Estimated by a model fitted to DFT

polar orthorhombic hafnium oxide (space group #29), Cr diffusing interstitially, 2+ charge state by surrogate HSE06 -> migration barrier 2.76 eV
θ-Al2O3 (space group C2/m), Si on Al's site next to W on Al's site by ML-estimated HSE06 -> binding energy for Fermi energy at the conduction band edge (energy cost of separating the pair) 0.56 eV